PbTiO3/SrSn0.5Ge0.5O3 on La0.5Y0.5ScO3(001); an ML model of a dielectric-dependent hybrid + spin-orbit coupling (remark: this method failed a lab check); conduction-band edge of SrSn0.5Ge0.5O3 above that of PbTiO3: -0.44 eV
β-Al0.75In0.5Ga0.75O3/β-Ga2O3 on β-Al1.25Ga0.75O3(010); an ML model of a dielectric-dependent hybrid + spin-orbit coupling (remark: this method failed a lab check); conduction-band edge of β-Ga2O3 above that of β-Al0.75In0.5Ga0.75O3: 0.14 eV
β-AlGaO3/β-AlIn0.5Ga0.5O3 heterojunction on a (010) β-Al1.5Ga0.5O3 substrate; an ML model of a dielectric-dependent hybrid + spin-orbit coupling (remark: this method failed a lab check); conduction-band edge of β-AlIn0.5Ga0.5O3 above that of β-AlGaO3: -1.28 eV
BaTiO3/LaAl0.25Sc0.75O3 heterojunction on a (001) KTa0.5Sb0.5O3 substrate; an ML model of a dielectric-dependent hybrid + spin-orbit coupling (remark: this method failed a lab check); conduction-band edge of LaAl0.25Sc0.75O3 above that of BaTiO3: 2.85 eV
NaSbO3/SrSnO3 heterojunction on a (001) CaZr0.5Ge0.5O3 substrate; an ML model of a dielectric-dependent hybrid + spin-orbit coupling (remark: this method failed a lab check); conduction-band edge of SrSnO3 above that of NaSbO3: 1.35 eV
KNbO3/Ba0.5Pb0.5TiO3 heterojunction on a (001) PbSnO3 substrate; an ML model of a dielectric-dependent hybrid + spin-orbit coupling (remark: this method failed a lab check); conduction-band edge of Ba0.5Pb0.5TiO3 above that of KNbO3: 0.27 eV
La0.5Bi0.5ScO3/NaSbO3 heterojunction on a (001) PbTiO3 substrate; an ML model of a dielectric-dependent hybrid + spin-orbit coupling (remark: this method failed a lab check); conduction-band edge of NaSbO3 above that of La0.5Bi0.5ScO3: -2.27 eV
CaSnO3/LaScO3 heterojunction on a (001) LaAlO3 substrate; an ML model of a dielectric-dependent hybrid + spin-orbit coupling (remark: this method failed a lab check); conduction-band edge of LaScO3 above that of CaSnO3: 1.67 eV
AgNbO3/K0.5Ag0.5Ta0.5Sb0.5O3 on KTaO3(001); an ML model of a dielectric-dependent hybrid + spin-orbit coupling (remark: this method failed a lab check); conduction-band edge of K0.5Ag0.5Ta0.5Sb0.5O3 above that of AgNbO3: 1.51 eV
β-Al1.5In0.25Ga0.25O3/β-AlIn0.25Ga0.75O3 heterojunction on a (−201) β-AlGaO3 substrate; an ML model of a dielectric-dependent hybrid + spin-orbit coupling (remark: this method failed a lab check); conduction-band edge of β-AlIn0.25Ga0.75O3 above that of β-Al1.5In0.25Ga0.25O3: -0.39 eV
Ba0.5Sr0.5HfO3/BiIn0.5Y0.5O3 on Gd0.5Bi0.5Ga0.5Y0.5O3(001); an ML model of a dielectric-dependent hybrid + spin-orbit coupling (remark: this method failed a lab check); conduction-band edge of BiIn0.5Y0.5O3 above that of Ba0.5Sr0.5HfO3: -0.92 eV
β-Al0.25In0.25Ga1.5O3/β-Al0.75Ga1.25O3 heterojunction on a (010) β-Al0.25Ga1.75O3 substrate; an ML model of a dielectric-dependent hybrid + spin-orbit coupling (remark: this method failed a lab check); conduction-band edge of β-Al0.75Ga1.25O3 above that of β-Al0.25In0.25Ga1.5O3: 0.81 eV
β-In0.5Ga1.5O3/β-AlIn0.5Ga0.5O3 heterojunction on a (010) β-Ga2O3 substrate; an ML model of a dielectric-dependent hybrid + spin-orbit coupling (remark: this method failed a lab check); conduction-band edge of β-AlIn0.5Ga0.5O3 above that of β-In0.5Ga1.5O3: 0.54 eV
β-Al0.75Ga1.25O3/β-Al0.75In0.25GaO3 heterojunction on a (001) β-Al0.25Ga1.75O3 substrate; an ML model of a dielectric-dependent hybrid + spin-orbit coupling (remark: this method failed a lab check); conduction-band edge of β-Al0.75In0.25GaO3 above that of β-Al0.75Ga1.25O3: -0.22 eV
NaSbO3/PbHfO3 on CaSnO3(001); an ML model of a dielectric-dependent hybrid + spin-orbit coupling (remark: this method failed a lab check); conduction-band edge of PbHfO3 above that of NaSbO3: 1.48 eV
SrSnO3/SrHfO3 heterojunction on a (001) LaScO3 substrate; an ML model of a dielectric-dependent hybrid + spin-orbit coupling (remark: this method failed a lab check); conduction-band edge of SrHfO3 above that of SrSnO3: 2.28 eV
K0.5Na0.5Ta0.75Nb0.25O3/CaZrO3 heterojunction on a (001) Ca0.5Pb0.5Sn0.5Ti0.5O3 substrate; an ML model of a dielectric-dependent hybrid + spin-orbit coupling (remark: this method failed a lab check); conduction-band edge of CaZrO3 above that of K0.5Na0.5Ta0.75Nb0.25O3: 2.28 eV
BaHf0.75Ti0.25O3/Ba0.5Pb0.5TiO3 heterojunction on a (001) BaTiO3 substrate; an ML model of a dielectric-dependent hybrid + spin-orbit coupling (remark: this method failed a lab check); conduction-band edge of Ba0.5Pb0.5TiO3 above that of BaHf0.75Ti0.25O3: -0.84 eV
NaSbO3/Sr0.5Ca0.5Zr0.75Ti0.25O3 heterojunction on a (001) Sr0.5Ca0.5Zr0.75Ti0.25O3 substrate; an ML model of a dielectric-dependent hybrid + spin-orbit coupling (remark: this method failed a lab check); conduction-band edge of Sr0.5Ca0.5Zr0.75Ti0.25O3 above that of NaSbO3: 2.24 eV
KTaO3/SrHfO3 heterojunction on a (001) Ca0.5Pb0.5Hf0.25Sn0.75O3 substrate; an ML model of a dielectric-dependent hybrid + spin-orbit coupling (remark: this method failed a lab check); conduction-band edge of SrHfO3 above that of KTaO3: 2.37 eV
Sr0.5Pb0.5SnO3/NaSbO3 on PbTiO3(001); an ML model of a dielectric-dependent hybrid + spin-orbit coupling (remark: this method failed a lab check); conduction-band edge of NaSbO3 above that of Sr0.5Pb0.5SnO3: -1.70 eV
SrSnO3/La0.5Bi0.5In0.5Y0.5O3 heterojunction on a (001) Ba0.5Ca0.5ZrO3 substrate; an ML model of a dielectric-dependent hybrid + spin-orbit coupling (remark: this method failed a lab check); conduction-band edge of La0.5Bi0.5In0.5Y0.5O3 above that of SrSnO3: 1.48 eV
Ba0.5Sr0.5ZrO3/BaSn0.25Ti0.75O3 on SrZrO3(001); an ML model of a dielectric-dependent hybrid + spin-orbit coupling (remark: this method failed a lab check); conduction-band edge of BaSn0.25Ti0.75O3 above that of Ba0.5Sr0.5ZrO3: -1.62 eV
β-Al1.25Ga0.75O3/β-Al1.5In0.5O3 heterojunction on a (−201) β-Ga2O3 substrate; an ML model of a dielectric-dependent hybrid + spin-orbit coupling (remark: this method failed a lab check); conduction-band edge of β-Al1.5In0.5O3 above that of β-Al1.25Ga0.75O3: -0.03 eV